# Values estimated by a neural network for real and hypothetical materials (not simulated directly)

[ML-r²SCAN+rVV10] Ca3MoO6 (space group R-3): ε(0) = 14.8
[ML-r2SCAN] C16H14OS (space group Pc): ε(0) = 3.80